Estimates, from a fitted model

# ML-estimated band gap [electron-volts]; ML-estimated volume per atom [Å³ per atom]; ML-estimated total thermal conductivity [W/(m K)]
NaYSe0.26S1.74, 3.67 22.9 2.8
AgC, 2.09 15.62 18
Gd2Ga2Sn2S9, 1.80 22.4 0.9
NdNb0.1Ta0.9O4, 4.58 13.23 2.3
K2Na6Zn6Bi2Se13, 1.75 25.2 0.64
Cu1.96Zn0.99Ge0.2576Sn0.0224Si0.74Se4, 1.82 21.4 1.8
Zr0.25Hf0.75Se2, 1.03 24.9 3.7
Ibam Cs2Mg3Se4, 3.66 30.7 0.9